Rough figures, taken from calculations and perturbed at random

According to approximate HSE06, substitutional O on the C sublattice next to a vacant C site in 4H-SiC (P63mc) has a +1/0 level relative to the VBM of 1.49 eV.
According to approximate HSE06, a Cl atom occupying an O site paired with a V_O vacancy in α-Al2O3 has a +1/0 charge-state transition energy above the VBM of 6.62 eV.